Machine-learning estimates, not calculations

ML-predicted r2SCAN+rVV10 gives monoclinic TaSb₂(20-1) on orthorhombic IrSi(011) a work of separation of 1.75 J/m². ML-predicted r2SCAN+rVV10 gives Pm-3m LuPd(110) on P63/mmc Co(10-11) a work of separation of 3.14 J/m². ML-predicted r2SCAN+rVV10 predicts that β-Mo₂N(100) on tetragonal MnAl(201) has a work of separation of 3.09 J/m². ML-predicted r2SCAN+rVV10 predicts that tetragonal CuAu(001) on orthorhombic LaAsTe(001) (remark: this method failed a lab check: work of separation) has a work of separation of 1.95 J/m².